Machine-learning estimates, not calculations

When ZrTe3(001) on an InGaO3(11-20) substrate is calculated with ML-predicted r2SCAN+rVV10 (remark: this method failed a lab check: work of separation), the W_sep is 0.42 J/m2.
When Fm-3m ThO2(111) on C2/m Y2Si2O7(110) is calculated with ML-predicted r2SCAN+rVV10, the W_sep is 1.39 J/m2.
When Ru(10-11) on a TaSi2(0001) substrate is calculated with ML-predicted r2SCAN+rVV10, the W_sep is 5.7 J/m2.
When Fm-3m Cu(111) on Fm-3m InTe(100) is calculated with ML-predicted r2SCAN+rVV10, the W_sep is 1.49 J/m2.
When PtSn(10-10) on a Gd2BiO2(001) substrate is calculated with ML-predicted r2SCAN+rVV10, the W_sep is 2.1 J/m2.
We ran ML-predicted r2SCAN+rVV10 on Pm-3n V3Sb(110) on I4/mcm W5Si3(110) and found that its W_sep is 5.7 J/m2.
We ran ML-predicted r2SCAN+rVV10 on Immm LiC(101) on P63/mmc AgAlO2(11-20) and found that its W_sep is 0.9 J/m2.
When MnPt(001) on a MoN(10-10) substrate is calculated with ML-predicted r2SCAN+rVV10, the W_sep is 3.79 J/m2.
We ran ML-predicted r2SCAN+rVV10 on P-43m Cu3TaSe4(110) on F-43m ZnS(110) and found that its W_sep is 0.75 J/m2.
We ran ML-predicted r2SCAN+rVV10 on Pd(111) on a Mn2Au(001) substrate and found that its W_sep is 3.8 J/m2.
When NbRu(101) on a hexagonal Co(10-10) substrate is calculated with ML-predicted r2SCAN+rVV10, the W_sep is 4.67 J/m2.
When Fm-3m MgS(100) on Pnma Sr3GeO(010) is calculated with ML-predicted r2SCAN+rVV10, the W_sep is 0.91 J/m2.
We ran ML-predicted r2SCAN+rVV10 on Sr3SiO(100) on a cubic CdS(110) substrate and found that its W_sep is 1.51 J/m2.
When TiN(100) on a NiSb2(101) substrate is calculated with ML-predicted r2SCAN+rVV10, the W_sep is 0.95 J/m2.
We ran ML-predicted r2SCAN+rVV10 on Pb(001) on a WSi2(101) (molybdenum disilicide type) substrate (remark: this method has passed no lab check, and failed one on pairs that react) and found that its W_sep is 1.4 J/m2.
When Fm-3m Ir2P(110) on Fm-3m AgCl(110) is calculated with ML-predicted r2SCAN+rVV10 (remark: this method failed a lab check: work of separation), the W_sep is 1.56 J/m2.
We ran ML-predicted r2SCAN+rVV10 on CaMgC2O6(10-14) on a ScBO3(10-14) substrate and found that its W_sep is 1.72 J/m2.
We ran ML-predicted r2SCAN+rVV10 on ThGe(100) on a LaRh2(100) substrate and found that its W_sep is 2.75 J/m2.
We ran ML-predicted r2SCAN+rVV10 on AlO2H(100) on a tetragonal BaTiO3(100) substrate and found that its W_sep is 0.9 J/m2.
When Pm-3m ZrIr3(111) on I41/amd Sn(100) is calculated with ML-predicted r2SCAN+rVV10, the W_sep is 3.1 J/m2.
When Nb4O5(100) on a BiOBr(001) substrate is calculated with ML-predicted r2SCAN+rVV10 (remark: this method failed a lab check: work of separation), the W_sep is 0.75 J/m2.
When Pnna SnWO4(010) on Cmc21 Ge2ON2(100) is calculated with ML-predicted r2SCAN+rVV10, the W_sep is 1.51 J/m2.
We ran ML-predicted r2SCAN+rVV10 on Ti2Se(010) on an α-W(111) substrate and found that its W_sep is 3.99 J/m2.
When Ag(111) on a Pt2Ge(10-11) substrate is calculated with ML-predicted r2SCAN+rVV10, the W_sep is 2.37 J/m2.